A fitted model's guesses for possibly hypothetical materials (not first-principles results).

ML-r²SCAN run on Zr solute in Pt at 600 K finished: free energy of grain boundary segregation = -0.18 eV
ML-r²SCAN run on La solute in Al at 800 K finished: free energy of grain boundary segregation = -1.79 eV
ML-r²SCAN run on Zn solute in Mo at 600 K finished: free energy of grain boundary segregation = -0.55 eV
ML-r²SCAN run on La solute in Co at 750 K finished: free energy of grain boundary segregation = -1.97 eV
ML-r²SCAN run on Tc solute in Al at 750 K finished: free energy of grain boundary segregation = -0.27 eV
ML-r²SCAN run on mercury in hexagonal close-packed cobalt at 400 K finished: free energy of grain boundary segregation = -0.66 eV
ML-r²SCAN run on Y solute in Ir at 550 K finished: free energy of grain boundary segregation = -1.48 eV
ML-r²SCAN run on Ti in Ru at 750 K finished: free energy of grain boundary segregation = -0.28 eV
ML-r²SCAN run on C solute in W at 850 K finished: free energy of grain boundary segregation = -2.79 eV
ML-r²SCAN run on H in Mo at 650 K finished: free energy of grain boundary segregation = -0.84 eV
ML-r²SCAN run on I solute in Cu at 750 K finished: free energy of grain boundary segregation = -1.27 eV
ML-r²SCAN run on Hf solute in Pt at 900 K finished: free energy of grain boundary segregation = -0.02 eV
ML-r²SCAN run on Br solute in Ag at 600 K finished: free energy of grain boundary segregation = -0.53 eV
ML-r²SCAN run on Tl solute in Ni at 800 K finished: free energy of grain boundary segregation = -0.96 eV
ML-r²SCAN run on La solute in Ag at 700 K finished: free energy of grain boundary segregation = -0.91 eV
ML-r²SCAN run on Sr solute in Pt at 600 K finished: free energy of grain boundary segregation = -1.50 eV
ML-r²SCAN run on Na solute in Mo at 650 K finished: free energy of grain boundary segregation = -1.14 eV
ML-r²SCAN run on N solute in Al at 450 K finished: free energy of grain boundary segregation = -0.39 eV
ML-r²SCAN run on Cd solute in W at 700 K finished: free energy of grain boundary segregation = -1.44 eV
ML-r²SCAN run on Sn in Cu at 450 K finished: free energy of grain boundary segregation = -0.63 eV
ML-r²SCAN run on Zr solute in Ni at 650 K finished: free energy of grain boundary segregation = -1.13 eV
ML-r²SCAN run on Sr solute in Pt at 450 K finished: free energy of grain boundary segregation = -1.55 eV
ML-r²SCAN run on chromium in hexagonal close-packed cobalt at 700 K finished: free energy of grain boundary segregation = -0.17 eV
ML-r²SCAN run on Br solute in Cu at 550 K finished: free energy of grain boundary segregation = -1.14 eV